Estimated by a model fitted to DFT

Task: estimate the ML-predicted r2SCAN+rVV10 result for CdSb-type zinc monoarsenide (001) on monoclinic strontium germanate (11-1).
Answer: work of separation 0.6 J/m²

Q: What does ML-predicted r2SCAN+rVV10 give for wurtzite-derived Zn₂PN₃(100) on monoclinic titanium trisulfide (101)?
A: The work of separation is 0.4 J/m².